Predictions of a model fitted to DFT for possibly hypothetical materials (not simulated directly).

[ML-hybrid DFT (HSE06)] NbO2Br (No. 9): high-frequency dielectric constant = 4.89
[ML-DFT (r2SCAN)] RbDyCdS3 (No. 39): high-frequency dielectric constant ε∞ (r2SCAN) = 4.54
[ML-DFT (r2SCAN)] CaAg2S2 (No. 141): high-frequency dielectric constant ε∞ (r2SCAN) = 6.20
[ML-r2SCAN and HSE06] TaMnZrO6 (No. 149): high-frequency dielectric constant = 5.05
[ML-DFT (r2SCAN)] Sn3Sb2SeI4 (R3m): high-frequency dielectric constant ε∞ (r2SCAN) = 11.4
[ML-HSE06, on the structure from r2SCAN+U] NiSb3O6 (No. 13): high-frequency dielectric constant = 4.81
[ML-PBEsol+U] BiGaO3 (R-3): high-frequency dielectric constant = 4.63
[ML-hybrid DFT (HSE06)] CuZr4O9 (No. 12): high-frequency dielectric constant = 4.52
[ML-r2SCAN and HSE06] IrV3O9 (No. 15): high-frequency dielectric constant = 5.69
[ML-hybrid DFT (HSE06)] Ba2Te3O10 (C2/m): high-frequency dielectric constant = 4.11
[ML-hybrid DFT (HSE06)] LiH9C5SO (No. 2): high-frequency dielectric constant = 2.56
[ML-hybrid DFT (HSE06)] Bi6O5F8 (No. 1): high-frequency dielectric constant = 3.91
[ML-DFT (r2SCAN)] Ag7Te2Br3 (No. 36): high-frequency dielectric constant = 7.25
[ML-DFT (r2SCAN)] Na2ZnGeO4 (No. 31): high-frequency dielectric constant ε∞ (r2SCAN) = 2.90
[ML-hybrid DFT (HSE06)] Fe5Ti3O12 (No. 11): high-frequency dielectric constant = 5.63
[ML-DFT (r2SCAN)] Hg3(SO4)S2 (Cmc21): high-frequency dielectric constant ε∞ (r2SCAN) = 4.84